ML estimates for known or invented materials (not first-principles results):

compound  space group  system  theory  remark  result
Sc5Te6S2  P4332, no. 212  (100) face  ML-r²SCAN  -  adsorption energy of S by r2SCAN -0.5 eV
two-layer ZrS slab  -  -  ML-r2SCAN+rVV10  this method failed a lab check  work of separation 0.48 J/m²
amorphous silicon aluminum strontium oxide (Si0.4Al0.33Sr0.27O1.565)  -  -  an ML model of a learned potential  -  density 3.1 g/cm³
Li3AlF6  Pna21  In on Li's site, in the growth that favours it most  ML-r2SCAN with HSE06 band edges  further charges may be stable  formation energy with Fermi level in mid gap 1.1 eV
PbYAgS3  C2/m, no. 12  -  ML-r2SCAN+rVV10  -  mean lattice thermal conductivity with one isotope of each element at 300 K by the Boltzmann equation in r2SCAN 0.9 W/(m K)
YScIn2  Pmmm, no. 47  (120) face  ML-r²SCAN  -  work function 3.7 eV
KGdS2  R-3m  -  ML-r2SCAN+rVV10 and PBEsol  -  static permittivity 12
BaCa2Tl3F15  Pmmn  Fe on F's site  ML-HSE  further charges may be stable  transition level above valence band (+1/0) 4.0 eV
C12H12Cl2CdN4O6  Fdd2, no. 43  -  ML-r2SCAN+rVV10  -  hole mass 9 m_e
two-layer Th2PTe2 slab  -  -  ML-r2SCAN+rVV10  this method failed a lab check  work of separation 0.27 J/m²
amorphous silicon aluminum magnesium zirconium oxide (Si0.46Al0.28Mg0.14Zr0.12O1.72)  -  -  ML-r2SCAN+rVV10  a learned potential made the glass  density 3.0 g/cm³
SrSc2Se4  P2/m, no. 10  -  ML-r2SCAN+rVV10  without LO-TO splitting  top optical phonon 279 cm⁻¹
Ca3AlO  C2/c, no. 15  -  ML-r2SCAN+rVV10  -  estimated band gap 0.0 eV
I4/mmm Gd2BiO2(001) on Im-3m W(110)  -  -  ML-r2SCAN+rVV10  this method failed a lab check  work of separation 3.1 J/m²
amorphous Si58Al26N12Ba4 oxide  -  -  ML-r²SCAN  a learned potential made the glass  static dielectric constant 5.3
cadmium(10-10)–1L bismuth telluride interface  -  -  ML-r2SCAN+rVV10  -  unrelaxed work of separation 0.4 J/m²
crystalline MoOs/hafnium silicate  -  -  ML-r²SCAN  a learned potential made the glass  unrelaxed work of separation 1.8 J/m²
CsCeZnS3  Cmcm, no. 63  (021) face, from the bulk band edges  ML-HSE  -  ionization potential 4.6 eV
BaPb2HgF8  Pmmm, no. 47  (001) face, from the bulk band edges  ML-HSE  -  ionization potential 6.9 eV
Hf6Mn2Sn3GeO20  P21, no. 4  -  ML-r²SCAN  -  shear modulus 65 GPa
GaBAs2  I-42d, no. 122  B(Ga), optimal growth conditions for forming the defect  ML-r2SCAN with HSE06 band edges  further charges may be stable  formation energy with Fermi level in mid gap 1.1 eV
SiOS  P-421m  -  ML-HSE  -  estimated band gap 4.8 eV
Ba2HoNbO6  P21/c  -  ML-HSE  -  electronic permittivity 4.2
Ca4GaNbO8  P21/c, no. 14  (11-1) face, from the bulk band edges  ML-r²SCAN  -  ionization potential 5.3 eV